SrZrO3/NaSbO3 on KTa0.75Nb0.25O3(001) / an ML model of a dielectric-dependent hybrid with spin–orbit coupling (remark: this method failed a lab check) / valence band lineup (SrZrO₃ measured from NaSbO₃) 0.17 eV
YScO₃/SrTiO₃ heterojunction on KTaO₃(001) / an ML model of a dielectric-dependent hybrid with spin–orbit coupling (remark: this method failed a lab check) / valence band lineup (YScO₃ measured from SrTiO₃) -0.33 eV
Ca₀.₅Pb₀.₅ZrO₃/Ba₀.₅Sr₀.₅Zr₀.₇₅Hf₀.₂₅O₃ heterojunction on SrTiO₃(001) / an ML model of a dielectric-dependent hybrid with spin–orbit coupling (remark: this method failed a lab check) / valence band lineup (Ca₀.₅Pb₀.₅ZrO₃ measured from Ba₀.₅Sr₀.₅Zr₀.₇₅Hf₀.₂₅O₃) 1.61 eV
SrTiO3/PbZr0.25Ge0.75O3 on BaSn0.25Ti0.75O3(001) / an ML model of a dielectric-dependent hybrid with spin–orbit coupling (remark: this method failed a lab check) / valence band lineup (SrTiO₃ measured from PbZr₀.₂₅Ge₀.₇₅O₃) -0.50 eV
β-Al₁.₅In₀.₅O₃/β-AlIn₀.₂₅Ga₀.₇₅O₃ heterojunction on β-Ga₂O₃(001) / an ML model of a dielectric-dependent hybrid with spin–orbit coupling (remark: this method failed a lab check) / valence band lineup (β-Al₁.₅In₀.₅O₃ measured from β-AlIn₀.₂₅Ga₀.₇₅O₃) -0.13 eV
LaGaO₃/La₀.₅Bi₀.₅Al₀.₂₅Sc₀.₇₅O₃ heterojunction on BiInO₃(001) / an ML model of a dielectric-dependent hybrid with spin–orbit coupling (remark: this method failed a lab check) / valence band lineup (LaGaO₃ measured from La₀.₅Bi₀.₅Al₀.₂₅Sc₀.₇₅O₃) -0.50 eV
β-Al₁.₂₅In₀.₂₅Ga₀.₅O₃/β-Al₁.₅In₀.₅O₃ heterojunction on β-Al₁.₅Ga₀.₅O₃(001) / an ML model of a dielectric-dependent hybrid with spin–orbit coupling (remark: this method failed a lab check) / valence band lineup (β-Al₁.₂₅In₀.₂₅Ga₀.₅O₃ measured from β-Al₁.₅In₀.₅O₃) -0.01 eV
BiScO₃/SrSnO₃ heterojunction on CaHf₀.₂₅Sn₀.₇₅O₃(001) / an ML model of a dielectric-dependent hybrid with spin–orbit coupling (remark: this method failed a lab check) / valence band lineup (BiScO₃ measured from SrSnO₃) 1.57 eV